Estimated by a model fitted to DFT

Formula  Functional  Remark  Result
KMgF3 (110)–Ca (001) interface  estimated r2SCAN+rVV10  this method failed a lab check: a work of adhesion's change between two substrates  work of separation (WoS) 0.62 J/m²
InTaO4 (−111)–TiAl (101) interface  estimated r2SCAN+rVV10  this method failed a lab check: a work of adhesion's change between two substrates  work of separation (WoS) 2.18 J/m²
Pnma PtSi(101) on Fm-3m Ca(111)  estimated r2SCAN+rVV10  -  work of interfacial separation 2.72 J/m²
Pb-terminated PbTiO3 (100)–Ta (110) interface  estimated r2SCAN+rVV10  this method failed a lab check: a work of adhesion's change between two substrates  work of separation (WoS) 1.58 J/m²